Compound & Symmetry & Functional & Vacuum work function [eV] \\
\hline
(101̄)-oriented As2 O1 Zr6 surface & C2/m, monoclinic & ML-r2SCAN & 3.6 \\